Machine-learning estimates, not calculations

We ran ML-predicted HSE06 on the Mnᵢ–Cuᵢ center in diamond (carbon) (remark: shallow levels aren't counted) and found that its transition level below conduction band (+3/+2) is 4.94 eV.

When the Feᵢ–N_O center in bixbyite indium sesquioxide (Ia-3, #206) is calculated with surrogate HSE06, the binding energy (positive if they attract) (Fermi level at mid-gap) is 0.61 eV.

When the La_W–Ag_W center in 2H-tungsten disulphide (P6₃/mmc, #194) is calculated with estimated HSE06, the binding energy (positive if they attract) (Ag_W(-1) + La_W(-1) → Ag_W–La_W(-2)) is 0.53 eV.

We ran surrogate HSE06 on the V_Ce–Si_Ce center in ceria (cerium(IV) oxide) (Fm-3m, #225) and found that its binding energy (positive if they attract) (between neutral defects) is 0.75 eV.

When Te on O's site next to interstitial O in hexagonal La2O3 (P-3m1) is calculated with ML-HSE06 (remark: shallow levels aren't counted), the transition level above valence band (0/-2) is 2.58 eV.

We ran ML-predicted HSE06 on the Fᵢ–Zr_Ga center in alpha-gallium(III) nitride and found that its binding energy (positive if they attract) (between neutral defects) is 3.56 eV.

We ran ML-estimated r2SCAN on migration of the Ba interstitial in bixbyite yttrium(III) oxide (Ia-3, #206) (charge state +2) and found that its migration barrier is 1.84 eV.

When the Cᵢ–Te_O center in wurtzite beryllia is calculated with surrogate HSE06 (remark: shallow levels aren't counted), the transition level above valence band (+2/+1) is 3.55 eV.

When migration of the Cr interstitial in orthorhombic disilicon dinitride oxide (Cmc2₁, #36) (charge state 0) is calculated with ML-r2SCAN, the migration barrier is 0.4 eV.

When the Si_O–Mg_Ga center in β-gallia is calculated with ML-HSE06, the binding energy (positive if they attract) (Mg_Ga(-1) + Si_O(+4) → Mg_Ga–Si_O(+3)) is 1.7 eV.

We ran ML-estimated HSE06 on a defect pair of a vanadium interstitial and Re at the Zn position in wurtzite zinc(II) oxide and found that its binding energy (positive if they attract) (Fermi level at mid-gap) is -1.25 eV.

When the Naᵢ–B_Al center in α-aluminium oxide is calculated with estimated HSE06, the binding energy (positive if they attract) (between neutral defects) is 1.94 eV.

When Ga on Se's site next to Sn on W's site in 2H-WSe2 (P63/mmc) is calculated with surrogate HSE06 (remark: shallow levels aren't counted), the transition level above valence band (0/-1) is 0.26 eV.

We ran ML-estimated HSE06 on the Hᵢ–Ba_B center in h-boron nitride (P6₃/mmc, #194) and found that its binding energy (positive if they attract) (Ba_B(-1) + H_i(+1) → Ba_B–H_i(0)) is 3.71 eV.

When the Pd_C–F_C center in 4H-silicon carbide is calculated with ML-HSE06, the binding energy (positive if they attract) (F_C(+1) + Pd_C(-2) → F_C–Pd_C(-1)) is 2.31 eV.

When migration of the vanadium interstitial in zinc-blende gallium(III) phosphide (F-43m, #216) (charge state +1) is calculated with surrogate r2SCAN, the migration barrier is 1.04 eV.

We ran surrogate HSE06 on the Naᵢ–Mn_Al center in 2H-aluminum nitride and found that its binding energy (positive if they attract) (Mn_Al(+1) + Na_i(+1) → Mn_Al–Na_i(+2)) is -0.31 eV.

When the Y_Si–Lu_Hf center in zircon-type hafnium orthosilicate is calculated with ML-estimated HSE06, the binding energy (positive if they attract) (Lu_Hf(-1) + Y_Si(-1) → Lu_Hf–Y_Si(-2)) is -0.34 eV.

We ran ML-predicted HSE06 on migration of the Pd interstitial in zinc-blende ZnS (F-43m, #216) (charge state +2) and found that its migration barrier is 0.76 eV.

When the Mn_Zn–As_In center in IGZO (P2/m, #10) (an ordered alloy) is calculated with ML-predicted HSE06 (remark: shallow levels aren't counted), the transition level below conduction band (+2/+1) is 0.55 eV.

When the Niᵢ–In_Hf center in monoclinic hafnium dioxide is calculated with ML-HSE06, the binding energy (positive if they attract) (In_Hf(-1) + Ni_i(+2) → In_Hf–Ni_i(+1)) is 0.82 eV.

We ran estimated HSE06 on migration of the Si interstitial in tetragonal strontium titanium oxide (I4/mcm, #140) (charge state +2) and found that its migration barrier is 1.28 eV.

When N on As's site next to W on Ga's site in zinc-blende GaAs (F-43m) is calculated with surrogate HSE06 (remark: shallow levels aren't counted), the transition level above valence band (0/-1) is 1.2 eV.

When the Ga_Zr–B_Zr center in m-zirconium oxide is calculated with ML-HSE06 (remark: shallow levels aren't counted), the transition level above valence band (-2/-4) is 5.2 eV.

When Si on Sn's site next to interstitial F in rutile SnO2 (P42/mnm) is calculated with ML-HSE06, the binding energy (positive if they attract) (between neutral defects) is 0.76 eV.

We ran surrogate HSE06 on the S_Se–Ga_Zn center in sphalerite zinc(II) selenide and found that its binding energy (positive if they attract) (Ga_Zn(-1) + S_Se(0) → Ga_Zn–S_Se(-1)) is 0.24 eV.

We ran ML-HSE06 on the Kᵢ–Sr_Ge center in diamond-cubic germanium (Fd-3m, #227) and found that its binding energy (positive if they attract) (Sr_Ge(-1) + K_i(+1) → Sr_Ge–K_i(0)) is 0.62 eV.

When the Hᵢ–S_O center in rutile germanium oxide (P4₂/mnm, #136) is calculated with ML-predicted HSE06 (remark: shallow levels aren't counted), the transition level above valence band (+3/+1) is 0.52 eV.

When V_Sc-mediated Ni_Sc diffusion in bixbyite scandium(III) oxide (Ia-3, #206) (charge state -4) is calculated with estimated r2SCAN, the migration barrier is 2.33 eV.

When migration of the O interstitial in C54 titanium disilicide (Fddd, #70) is calculated with ML-r2SCAN, the migration barrier is 1.06 eV.

We ran surrogate HSE06 on interstitial Cr next to interstitial vanadium (V, which isn't a vacancy) in diamond cubic Si (Fd-3m) (remark: shallow levels aren't counted) and found that its transition level below conduction band (+1/0) is 0.08 eV.

When B migration by the vacancy mechanism in W (Im-3m) (bcc, on W's site, paired with a vacancy of W) is calculated with surrogate r2SCAN, the migration barrier is 1.85 eV.